Estimated by a model fitted to DFT

With surrogate r²SCAN+rVV10, we obtain for Sr (111) on an IrSi (011) substrate (remark: this method has passed no lab check, and failed one on pairs that react) an ideal work of separation (W_sep) of 2.42 J/m^2.
Calculations on Al (111) on a Si-terminated Ti3SiC2 (0001) substrate with surrogate r²SCAN+rVV10 (remark: this method has passed no lab check, and failed one on pairs that react) yield an ideal work of separation (W_sep) of 2.3 J/m^2.